1. Ba4Zr4O11 (Pm): ML-r2SCAN+rVV10 energy of formation -3.48 eV/atom
2. rhombohedral NaNdSe₂ (R3̄m), N at the Se position: an ML model of the study of a defect (r2SCAN+rVV10, against HSE06's band edges, with one trapped carrier's self-interaction removed) (remark: further charges may be stable) defect's formation energy in mid-gap, under the growth that favours it 1.37 eV
3. tetragonal Mn₂FeCu₃Sb₂ (P4̄m2), (100) face: ML-r2SCAN surface energy 0.94 J/m2
4. indium antimonide (111)A grown on lanthanum oxychloride (001): ML-r2SCAN+rVV10 (remark: this method failed a lab check) work of separation 0.29 J/m²
5. tetragonal In₂S₃ (I4₁/amd), Sn at the In position: ML-r2SCAN+rVV10 with HSE06 band edges (remark: further charges may be stable) transition level above valence band (+1/0) 1.78 eV
6. Cr₃B₇O₁₃I boracite: ML-r2SCAN+U mean electron mass 30 m_e
7. ZrMo₂(111) grown on palladium monotelluride (0001), fit 4: ML-r2SCAN+rVV10 (remark: this method failed a lab check) work of separation 3.75 J/m²
8. monoclinic In₂O(TeO₃)₂ (C2/c), migration of the O vacancy, ion charge: -2, path: the easiest: ML-HSE06 on a learned potential's paths migration barrier 0.64 eV
9. 1L antimony telluride on an yttrium(0001) electrode: ML-r2SCAN+rVV10 unrelaxed work of separation 3.94 J/m²
10. tetragonal Sc₄Ag₅Sn (P4/mmm): ML-r2SCAN plasma frequency 3.74 eV
11. trigonal Fr₂Ag (P3̄m1): ML-r2SCAN+rVV10 estimated band gap 0.00 eV
12. monoclinic Y₄Al₄CrGa₄IrPt₂ (C2/m): ML-r2SCAN plasma frequency 2.60 eV
13. trigonal KGaSiO₄ (P31c), (0001) face: ML-r2SCAN+rVV10 ionization energy 5.19 eV
14. monoclinic LuNbO₄ (C2/c), Cl at the O position, at the chemical potential limit most favorable to the defect: ML-r2SCAN with HSE06 band edges (remark: further charges may be stable) formation energy with Fermi level in mid gap 1.38 eV
15. triclinic K₅Co₈S₁₀ (P1), Ta at the Co position: ML-HSE06 (remark: further charges may be stable) transition level above valence band (0/-1) 1.77 eV
16. monoclinic Ge₅F₁₂ (P2₁/c), F vacancy defect, at the chemical potential limit most favorable to the defect: ML-r2SCAN+rVV10 with HSE06 band edges (remark: further charges may be stable) formation energy with Fermi level in mid gap 0.85 eV
17. C19H13CoNO5 (C2/c), (201) surface, from the bulk band edges: ML-HSE06 ionization energy 5.85 eV
18. tantalum(110)/gallium fluoride (0001) interface: ML-r2SCAN+rVV10 with HSE06 band edges (remark: this method failed a lab check) electron barrier 1.32 eV
19. Sn (I41/amd), dilute Zn solute: ML-r2SCAN heat of solution from its element 0.35 eV
20. tetragonal NiCd₄O₅ (I4/m): ML-r2SCAN (remark: without LO-TO splitting) top optical phonon 441 cm-1
21. La7YH8Cl16 (P63/mmc): ML-r2SCAN and r2SCAN+rVV10 electronic permittivity 3.74
22. TbFe6Ga6 (Immm), neutral Ga vacancy, Ga-rich: ML-r2SCAN defect formation energy 2.13 eV
23. melt-quenched amorphous Ta₀.₃₇In₀.₃₂Sn₀.₁₈Zn₀.₁₃O₁.₈₉₅: ML-r2SCAN+rVV10 (remark: a learned potential made the glass) formation energy -2.33 eV/atom
24. Hg3Se2S (Cc): ML-r2SCAN+rVV10 mean lattice thermal conductivity with one isotope of each element at 300 K by the Boltzmann equation in r2SCAN 0.35 W/(m K)